Output of a DFT surrogate for known or invented materials.

ML-r²SCAN predicts that orthorhombic SrCuGe2 (Cmcm) has an imaginary dielectric function ε_2 (interband only) at 2 eV of 11.1.

ML-r²SCAN predicts that rhombohedral BaTb2Rh (R-3m) has an imaginary dielectric function ε_2 (interband only) at 2 eV of 12.1.

ML-r²SCAN predicts that hexagonal Sr4Ce3PaN8 (P-6) has an imaginary dielectric function ε_2 (interband only) at 2 eV of 2.07.

ML-r²SCAN predicts that trigonal LaYSn6 (P-3m1) has an imaginary dielectric function ε_2 (interband only) at 2 eV of 24.8.

ML-r²SCAN predicts that orthorhombic Cu3Ti (Immm) has an imaginary dielectric function ε_2 (interband only) at 2 eV of 18.4.

ML-r²SCAN predicts that monoclinic Ta4Nb4Mo3 (C2/m) has an imaginary dielectric function ε_2 (interband only) at 2 eV of 22.5.

ML-r²SCAN gives Ca3Au4Zn7 (C2/m) an imaginary dielectric function ε_2 (interband only) at 2 eV of 15.3.

ML-r²SCAN predicts that Y2PdAu3Al4 (P-4m2) has an imaginary dielectric function ε_2 (interband only) at 2 eV of 9.7.

ML-r²SCAN predicts that tetragonal Y5Al2Ge (I4/mcm) has an imaginary dielectric function ε_2 (interband only) at 2 eV of 14.0.

ML-r²SCAN gives tetragonal LaCuAsP (I4/mmm) an imaginary dielectric function ε_2 (interband only) at 2 eV of 9.3.

ML-r²SCAN+rVV10 predicts that Sc3GaS4 (I4/mmm) has an imaginary dielectric function ε_2 (interband only) at 2 eV of 4.77.

ML-r²SCAN predicts that orthorhombic Sc30Mn3Ag15Pt2Au10 (Immm) has an imaginary dielectric function ε_2 (interband only) at 2 eV of 9.9.

ML-r²SCAN gives tetragonal Y3Co4B4N3 (I4/mmm) an imaginary dielectric function ε_2 (interband only) at 2 eV of 16.5.

ML-r²SCAN predicts that Ge3Ti2Ga3 (P63/mcm) has an imaginary dielectric function ε_2 (interband only) at 2 eV of 30.3.

ML-r²SCAN predicts that tetragonal ScRh3B (P4mm) has an imaginary dielectric function ε_2 (interband only) at 2 eV of 28.0.

ML-r²SCAN predicts that monoclinic BaAlSn3 (Pm) has an imaginary dielectric function ε_2 (interband only) at 2 eV of 24.1.